# Output of a DFT surrogate for real and hypothetical materials (not simulated directly)

When Nb/Mg site exchange in Mg$_{7}$Nb (space group Im$\bar{3}$m) (charge: 0) is calculated with ML-r²SCAN, the defect formation energy E$_{form}$ of a closely spaced antisite pair is 1.09 eV.
When the (001) surface of LiCu3Si (space group Cmcm) is calculated with ML-RPBE, the E$_{ads}$(N) from RPBE is 0.61 eV.
When a-HfAsTe (atomic ratio Hf:As:Te = 35:30:35) is calculated with ML-r2SCAN with HSE06's shift (remark: a learned potential made the glass; this method failed a lab check), the estimated E$_{g}$ (Tauc) is 1.59 eV.
When a RuAl(110) [Pm$\bar{3}$m] contact on AlN(10$\bar{1}$0) [P6$_{3}$mc] is calculated with ML-r2SCAN+rVV10 with HSE06 band edges (remark: this method failed a lab check), the electron Schottky barrier is 3.04 eV.
When LaMg$_{8}$Zn$_{4}$ (space group I4/mmm) is calculated with ML-r²SCAN, the bulk modulus B$_{0}$ is 52 GPa.
We ran ML-r2SCAN+rVV10 on the (021) facet of Co$_{2}$Sn$_{6}$TlV$_{3}$ (space group Cmmm) and found that its vacuum work function is 4.31 eV.
We ran ML-r2SCAN+rVV10 on InNiScTe$_{3}$ (space group Cmcm) and found that its bulk modulus B$_{0}$ is 36.9 GPa.
We ran ML-r²SCAN on Cl$_{8}$In$_{4}$Zr (space group R$\bar{3}$m) and found that its estimated band gap is 2.00 eV.